Approximate values from a learned model.

Task: estimate the ML-GW (G₀W₀@r2SCAN) result for Sr3Y2Ge6P12 (Iba2).
Answer: predicted band gap 1.42 eV

Q: What does ML-HSE06 hybrid DFT give for TlCs2Ge2Cl7 (C2/m)?
A: The predicted band gap is 2.41 eV.

Q: What does ML-G0W0 with spin-orbit coupling give for Cu3TaTe4 (Fmm2)?
A: The predicted band gap is 1.39 eV.

Q: What does ML-HSE06 hybrid DFT give for LaScNb2P4O24S2 (P1)?
A: The predicted band gap is 4.17 eV.

Q: What does ML-HSE06 hybrid DFT give for Ga3TaCsBr12 (R-3)?
A: The predicted band gap is 1.67 eV.

Q: What does ML-HSE06 hybrid DFT give for Ga4InP5 (I-4)?
A: The predicted band gap is 2.24 eV.

Q: What does ML-HSE06 hybrid DFT give for Mn5Mg2Sm5Ba3Se15 (I-4m2) (remark: 4f levels left out)?
A: The predicted band gap is 0.80 eV.

Q: What does ML-HSE06 hybrid DFT give for Cd2KRb3Cl8 (P-3m1)?
A: The predicted band gap is 5.31 eV.

Q: What does ML-HSE06 hybrid DFT give for Pr2GaSe (Cmcm) (remark: 4f levels left out)?
A: The predicted band gap is 0.00 eV.

Task: estimate the ML-HSE06 hybrid DFT result for SnRbCl3 (P4/mmm).
Answer: predicted band gap 1.41 eV

Task: estimate the ML-DD-RSH-CAM with spin-orbit coupling result for Ag2CdSiSe2S2 (C2).
Answer: predicted band gap 2.24 eV

Q: What does ML-HSE06 hybrid DFT give for BiGaLa4S9 (Aea2)?
A: The predicted band gap is 3.04 eV.

Q: What does ML-HSE06 hybrid DFT give for Cr2N9Co9P4 (P3m1)?
A: The predicted band gap is 0.00 eV.

Task: estimate the ML-GW (G₀W₀@r2SCAN) result for HgCd2Mg2TeSe4 (P-1).
Answer: predicted band gap 1.96 eV

Q: What does ML-HSE06 hybrid DFT give for VAuLi2O4 (Pmn2_1)?
A: The predicted band gap is 3.24 eV.

Q: What does ML-HSE06 hybrid DFT give for GaO2H (P6_3mc)?
A: The predicted band gap is 5.47 eV.